ML estimates

Calculations on Ni₃B on 3C-SiC(110) with ML-r²SCAN with HSE06 band edges (remark: this method failed a lab check) yield an n-type Schottky barrier of 0.61 eV. With ML-r²SCAN with HSE06 band edges, we obtain for TiCu₂Al on AlN(101̄0) (remark: this method failed a lab check) an n-type Schottky barrier of 2.51 eV. With ML-r²SCAN+rVV10, we obtain for a film of P4/mmm CoPt(100) on I4̄2d ZnSnAs₂(110) (remark: this method failed a lab check) an interfacial work of separation of 2.65 J/m2. Calculations on orthorhombic Be4 Mn1 O5 (Cmc2₁) with ML-r²SCAN+U yield a shear modulus of 115 GPa. With ML-DFT-r2SCAN, we obtain for Ba5La3Ni6Se16 (P63/mmc) an estimated band gap of 0.00 eV. With ML-r²SCAN+rVV10 with HSE06 band edges, we obtain for an IrTe₂ contact to monolayer PtS₂ (remark: this method failed a lab check) an n-type Schottky barrier of 0.86 eV. With ML-r²SCAN+rVV10, we obtain for the (101̄0) surface of hexagonal Mg3 N1 Sb1 (P6₃/mmc) an ionisation energy of 4.50 eV. Calculations on the (101) surface of tetragonal Ge1 S2 Sb2 Se4 (P4₂/m) with ML-RPBE yield a ΔE_ads(OH) at the RPBE level of 0.74 eV. With ML-DFT-HSE06, we obtain for tetragonal potassium tetrafluoropalladate(II) (P4/mmm) a high-frequency dielectric constant ε_∞ of 2.11. Calculations on the SrZrO₃/NaSb₀.₅Ta₀.₅O₃ heterojunction, strained to KTaO₃ (001) with an ML model of a dielectric-dependent hybrid with spin–orbit coupling (remark: this method failed a lab check) yield a band offset VBM(SrZrO₃) − VBM(NaTa₀.₅Sb₀.₅O₃) of 0.03 eV. With ML-HSE06 with spin–orbit coupling, we obtain for the Ga₀.₈₁₂₅Al₀.₁₈₇₅As/GaP heterojunction, strained to In₀.₀₅Ga₀.₉₅As (001) (remark: this method failed a lab check) a band offset CBM(GaP) − CBM(Al₀.₁₈₇₅Ga₀.₈₁₂₅As) of -0.11 eV. Calculations on the (010) surface of orthorhombic B4 Fe1 Pr1 (Pbam) with ML-DFT-r2SCAN yield a surface energy σ of 2.30 J/m2. Calculations on Li4Bi2WO10 (Pc) with ML-r²SCAN+U yield an electron effective mass m* of 0.73 mₑ. With ML-DFT-r2SCAN, we obtain for crystalline MoTiC2 on amorphous HfSiO4 with 7 O/nm² between them (remark: a learned potential made the glass) a work of separation W_sep without relaxation of 1.62 J/m2. Calculations on trigonal ordered Cs₁.₅Rb₀.₅MoO₄ (P3) with ML-DFT-r2SCAN yield a static dielectric constant ε_0 of 7.6. Calculations on monoclinic Bi1 Se5 Y5 (C2/m) with ML-r²SCAN+rVV10 yield an E_f of -1.95 eV/atom. With ML-r²SCAN+rVV10, we obtain for Pt(111) on top of N-terminated Ti₃AlN(001) (remark: this method failed a lab check) an interfacial work of separation of 4.47 J/m2. With ML-r²SCAN+rVV10, we obtain for a film of P6₃/m Ca₅P₃O₁₂F(112̄0) on P4₂/mnm FeGa₃(001) (remark: this method failed a lab check) an interfacial work of separation of 0.84 J/m2. Calculations on Ni₂Ga₃ on ZnO(101̄0) with ML-r²SCAN with HSE06 band edges (remark: this method failed a lab check) yield an n-type Schottky barrier of 0.02 eV. With ML-HSE06 with spin–orbit coupling, we obtain for the In₀.₁₈₇₅Al₀.₁₂₅Ga₀.₆₈₇₅As₀.₇₅P₀.₂₅/In₀.₂₅Al₀.₅₆₂₅Ga₀.₁₈₇₅As₀.₃₇₅Sb₀.₆₂₅ heterojunction, strained to GaAs (001) (remark: this method failed a lab check) a band offset CBM(In₀.₂₅Al₀.₅₆₂₅Ga₀.₁₈₇₅As₀.₃₇₅Sb₀.₆₂₅) − CBM(In₀.₁₈₇₅Al₀.₁₂₅Ga₀.₆₈₇₅As₀.₇₅P₀.₂₅) of 0.09 eV. With ML-HSE06 with spin–orbit coupling, we obtain for the Ga₀.₃₇₅Al₀.₆₂₅As/ZnSe heterojunction, strained to GaAs (001) (remark: this method failed a lab check) a band offset VBM(Al₀.₆₂₅Ga₀.₃₇₅As) − VBM(ZnSe) of 0.65 eV. Calculations on AlP/AlAs0.5P0.5 on GaAs(001) with ML-HSE06 with spin–orbit coupling (remark: this method failed a lab check) yield a band offset CBM(AlAs₀.₅P₀.₅) − CBM(AlP) of 0.20 eV. Calculations on orthorhombic C₆H₄YBr₄O₂ (P2₁2₁2₁) with ML-DFT-HSE06 yield an estimated band gap of 4.18 eV. Calculations on the Ga₀.₄₃₇₅In₀.₅₆₂₅As/Zn₀.₅₆₂₅Mg₀.₄₃₇₅S₀.₄₃₇₅Te₀.₅₆₂₅ heterojunction, strained to InP (001) with ML-HSE06 with spin–orbit coupling (remark: this method failed a lab check) yield a band offset VBM(In₀.₅₆₂₅Ga₀.₄₃₇₅As) − VBM(Zn₀.₅₆₂₅Mg₀.₄₃₇₅S₀.₄₃₇₅Te₀.₅₆₂₅) of 0.59 eV. With ML-r²SCAN with HSE06 band edges, we obtain for ScRh on AlAs(110) (remark: this method failed a lab check) an n-type Schottky barrier of 0.71 eV. Calculations on a Fe₃Zr electrode on Al₂O₃ with ML-DFT-r2SCAN (remark: a learned potential made the glass; this method failed a lab check) yield a gate electrode EWF of 3.86 eV. Calculations on the (1-10) surface of Hf6SnO (P-1) with ML-DFT-r2SCAN yield a vacuum work function of 3.87 eV. With ML-PBE0, we obtain for Ti_Al in rhombohedral alumina (R3̄c) (remark: further charges may be stable) an ε(1+/0) − E_v of 4.40 eV. With ML-r²SCAN+rVV10 with HSE06 band edges, we obtain for the Pnma ThSe₂(001)/Fm3̄m KF(100) interface a band offset VBM(ThSe₂) − VBM(KF) of 5.16 eV. With ML-DFT-r2SCAN, we obtain for Cu3Ga (I4/mmm) an E_f of -0.09 eV/atom. Calculations on the (100) surface of cubic Fe4 Pd1 U1 (F4̄3m) with ML-DFT-r2SCAN yield a surface energy σ of 2.03 J/m2. Calculations on interstitial Te in Cu3TaTe4 (P-42m) with ML-DFT-HSE06 (remark: further charges may be stable) yield an ε(1+/0) − E_v of 0.46 eV.